# Properties predicted by machine learning for materials that may not exist

Crystal; Space group; System; Functional; Remark; Result
monoclinic PtSi₁₅C₁₆; Cm, no. 8; -; ML-r2SCAN; -; shear modulus μ 170 GPa
InSb/AlGaSb (Al content 37.5%) heterostructure, (110) orientation, at the in-plane lattice constant of GaSb; -; -; ML-HSE06 + spin-orbit coupling; this method failed a lab check; valence band offset of InSb with respect to Al₀.₃₇₅Ga₀.₆₂₅Sb 0.53 eV
rhombohedral PtP₃(0001); R-3m, no. 166; -; ML-r2SCAN; -; vacuum work function 5.07 eV
orthorhombic In₂NbO₅; Pbcn, no. 60; -; ML-r2SCAN; -; effective mass of a hole (m*h) 3.3 m_0
CdSc2MoO6; P1; -; ML-r2SCAN+U; -; formation enthalpy -2.81 eV/atom
amorphous Si50Ti48Ge2 oxide; -; -; ML-r2SCAN with HSE06's shift; "a learned potential made the glass; this method failed a lab check"; estimated band gap energy by the Tauc method 4.54 eV
orthorhombic ScNi₄Al(010); Cmmm, no. 65; -; ML-r2SCAN; -; γ_surf 2.08 J m⁻²
trigonal Zn₂InAlS₅; P3m1, no. 156; neutral vacancy on the S sublattice, S-rich; ML-r2SCAN+rVV10; -; E_f 2.11 eV
orthorhombic TaGeS; Cmmm, no. 65; -; ML-r2SCAN; without LO-TO splitting; highest optical phonon frequency at Γ 362 cm^-1
Nb (110) (Im-3m)/Ta₃B₂ (100) (P4/mbm); -; -; ML-r2SCAN+rVV10; this method failed a lab check; interface separation energy 4.93 J m⁻²
rhombohedral Nd₂PtAl₆Si₄; R-3m, no. 166; -; ML-r2SCAN; -; ħω_p 3.94 eV
ZnF₂ (100) covered by Au (111); -; -; ML-r2SCAN+rVV10 with HSE06 band edges; -; n-type SBH 1.29 eV
amorphous P87Si13 oxide; -; -; ML-r2SCAN+rVV10; a learned potential made the glass; formation energy -2.29 eV/atom
orthorhombic CaMn₂PN; Cmcm, no. 63; at 300 K; ML-r2SCAN; -; phonon thermal conductivity of the isotopically pure crystal 11.7 W m-1 K-1
monoclinic Pd₈Ga₂Se; C2/m, no. 12; -; ML-r2SCAN; -; bulk modulus B0 150 GPa
rhombohedral BaLi₂Zr₅In₄Pt; R3m, no. 160; -; ML-r2SCAN; -; ħω_p 1.29 eV
tetragonal Li₅Ce₅B₄₈; P4mm, no. 99; -; ML-r2SCAN; -; formation enthalpy -0.44 eV/atom
monoclinic Ba₅(BO₃)₃Br; Cm, no. 8; V_{Ba} migration, ion charge: 2, path: the easiest; ML-HSE06 on a learned potential's paths; -; migration energy ΔEm 0.95 eV
Si33C31; P-43m; Al on C's site; ML-r2SCAN with HSE06 band edges; further charges may be stable; acceptor level (0/−) above Ev 1.58 eV
trigonal TiBi₁₅Ir₃Pd₉(0001); P3m1, no. 156; -; ML-r2SCAN; -; γ_surf 0.53 J m⁻²
hexagonal CrGa₂(10-11); P6₂22, no. 180; -; ML-r2SCAN; -; vacuum work function 4.36 eV
orthorhombic Mn₄GeSi; Pbam, no. 55; -; ML-PBEsol; -; formation enthalpy -0.18 eV/atom
Fm-3m SrCl2(110) on Pbam PbZrO3(001); -; -; ML-r2SCAN+rVV10; this method failed a lab check; interface separation energy 0.85 J m⁻²
monoclinic MgGa₂Ag₂Te₃Se₂; C2/c, no. 15; -; ML-r2SCAN+rVV10; -; formation enthalpy -0.52 eV/atom